Neural-network predictions for known or invented materials:

crystal & symmetry & functional & estimated bandgap [eV] \\
\hline
rhombohedral C$_{12}$H$_{9}$O$_{3}$PS & R3, No. 146 & ML-HSE06 & 4.43 \\
trigonal NaPbMoF$_{6}$ & P$\bar{3}$1c, No. 163 & ML-HSE06 & 3.87 \\
triclinic LaLu$_{4}$Sc$_{7}$W$_{2}$N$_{16}$ & P$\bar{1}$, No. 2 & ML-HSE06 & 1.52 \\
monoclinic RbTlBeBr$_{4}$ & P2$_{1}$/m, No. 11 & ML-HSE06 & 4.91 \\